About these data: all values are estimated by a machine-learned model of the named method and are neither calculated nor measured. Some random noise has been added.

With exchange and correlation described by ML-predicted HSE06, the association energy (> 0 is attractive) for neutral defects for a vacancy of Hf next to Cr on Hf's site in HfO2 (Pca21) is about 1.8 eV.
Next is the V(W)–H(i) complex in 2H-tungsten diselenide, where ML-predicted HSE06 puts the binding energy (positive if they attract) (between neutral defects) at 1.37 eV.
When an Y–W defect pair (Y_{Ga}–W_{i}) in monoclinic gallium sesquioxide is treated with ML-predicted HSE06, the binding energy (positive if they attract) (between neutral defects) is about 0.8 eV.
Entry for interstitial N next to interstitial Ru in zinc-blende GaP (F-43m): ML-predicted HSE06 association energy for neutral pair from neutral constituents (positive means attraction) = 2.2 eV.
Entry for a vacancy of S next to Bi on S's site in 2H-WS2 (P63/mmc): ML-predicted HSE06 binding energy (positive if they attract) (between neutral defects) = 0.7 eV.
As for P_O-Ta_Al in alpha-aluminium oxide, the association energy (positive = bound) for neutral defects with ML-predicted HSE06 comes out at 5.6 eV.
Within ML-predicted HSE06, the pair binding energy for neutral pair from neutral constituents (energy cost of separating the pair) for the Vac_O–Sb_O complex in B4 zinc monoxide comes to 1.81 eV.
For a system consisting of the Ag_i–Zn_W center in 2H-WSe2, the ML-predicted HSE06 binding energy (positive if they attract) (between neutral defects) is about 1.8 eV.
For a substitutional Na impurity at the Cu site neighboring a Hf interstitial defect in Cu2O (Pn-3m), the binding energy (positive if they attract) (between neutral defects) expected from ML-predicted HSE06 is 1.03 eV.
For reference, the ML-predicted HSE06 binding energy of the complex (neutral pair from neutral constituents, positive = bound) for a vacancy of Ga next to interstitial Cu in zinc-blende GaSb (F-43m) is about 2.4 eV.
The ML-predicted HSE06 result for the E_b (neutral pair from neutral constituents, positive if bound) of the N–Ti complex (N_O–Tiᵢ) in hafnon (HfSiO₄) is 5.3 eV.
The ML-predicted HSE06 number for the Eb (neutral defects, > 0 is attractive) of a complex of a Re dopant on a Cu site and a Zn dopant on a Cu site in Cu₂O (Pn3̄m) is 1.43 eV.
ML-predicted HSE06 predicts the pairing energy (isolated neutral defects minus neutral pair, positive if bound) for a single chlorine adatom and scandium occupying one Te site in adjacent positions in the 1L MoTe$_{2}$ lattice to be 3.4 eV.
When the Ni-Zr pair ($\mathrm{Ni_{B}}$–$\mathrm{Zr_{B}}$) in h-boron nitride (P6$_3$/mmc) is treated with ML-predicted HSE06, the association energy (neutral defects, positive if bound) is about 1.79 eV.
The binding energy of the complex for neutral pair from neutral constituents (positive if bound) that ML-predicted HSE06 assigns to palladium at the silicon position next to silver at an interstitial site in zirconium(IV) silicate (I41/amd, no. 141) is 6.21 eV.
